Surrogate-model predictions

1. 2H-MoS2 (P63/mmc), Zr_Mo substitution next to a Zr_Mo substitution: surrogate HSE06 (remark: shallow levels aren't counted) transition level above valence band (-3/-4) 0.73 eV
2. baddeleyite (ZrO2), nearest-neighbor pair of interstitial N and Ge in place of one Zr atom: ML-predicted HSE06 (remark: shallow levels aren't counted) ε(-2/-4) above the valence band maximum 4.29 eV
3. monoclinic HfO2, K on the Hf sublattice directly beside In occupying one Hf site: ML-estimated HSE06 (remark: shallow levels aren't counted) -2/-4 level, VBM-referenced 2.29 eV
4. wurtzite AlN, C at a site normally held by Al paired with one O atom in place of a host N atom at nearest-neighbour distance: surrogate HSE06 (remark: shallow levels aren't counted) transition level above valence band (+2/+1) 3.16 eV
5. wurtzite GaN, Ca on Ga's site next to interstitial N: ML-predicted HSE06 (remark: shallow levels aren't counted) E(0/-1) − E_VBM 2.48 eV
6. α-quartz SiO2 (P3221), vacancy of Si next to interstitial H: ML-estimated HSE06 (remark: shallow levels aren't counted) transition level for 0/-1 relative to the VBM 3.12 eV
7. α-Al2O3, Sn on Al's site next to Zn on Al's site: ML-estimated HSE06 (remark: shallow levels aren't counted) thermodynamic 0/-2 level above the valence band 6.29 eV
8. diamond (C), Sn_C-F_i complex: ML-estimated HSE06 (remark: shallow levels aren't counted) 0/-1 thermodynamic level (from VBM) 1 eV